* ZnAl2Se3S [P1], calculated at 300 K: ML-r2SCAN+rVV10 median MFP of heat-carrying phonons 148 nm
* Cu2InGaTe2O2 [C2], calculated at 300 K: ML-r2SCAN+rVV10 median MFP of heat-carrying phonons 42 nm
* Ba2LaInTe5 [Cmc2_1], calculated at 300 K: ML-r2SCAN median MFP of heat-carrying phonons 16.8 nm
* GdMgZn2F9 [Pnma], calculated at 300 K: ML-r2SCAN median MFP of heat-carrying phonons 16.0 nm
* CaFe2O4-type BaLa2O4, calculated at 300 K: ML-r2SCAN median MFP of heat-carrying phonons 10.6 nm
* TbTiMn3VO12 [P3m1], calculated at 300 K: ML-r2SCAN+U median MFP of heat-carrying phonons 27.4 nm
* TlAsO2 [Ama2], calculated at 300 K: ML-r2SCAN median MFP of heat-carrying phonons 5.1 nm
* RaSr3La2Ga2S10 [P-1], calculated at 300 K: ML-r2SCAN median MFP of heat-carrying phonons 22.0 nm
* MnSb2O4 [P42/m], at 300 K: ML-r2SCAN+U median MFP of heat-carrying phonons 17.5 nm
* Nb5Tc3O23 [R3], calculated at 300 K: ML-r2SCAN+U median MFP of heat-carrying phonons 7.2 nm
* Rb2PrCl5 [Pnma], calculated at 300 K: ML-r2SCAN+rVV10 median MFP of heat-carrying phonons 12.7 nm
* Ho6CrO12 [R-3], at 300 K: ML-r2SCAN median MFP of heat-carrying phonons 28.3 nm
* NaScRuH6 [F-43m], calculated at 300 K: ML-r2SCAN median MFP of heat-carrying phonons 27.5 nm
* SrGd2PtO5 [P4/mbm], calculated at 300 K: ML-r2SCAN median MFP of heat-carrying phonons 4.8 nm
* CdBr2 [R-3m], calculated at 300 K: ML-r2SCAN+U+rVV10 median MFP of heat-carrying phonons 15.0 nm
* Y6PtCl10 [P-1], calculated at 300 K: ML-r2SCAN+rVV10 median MFP of heat-carrying phonons 29.1 nm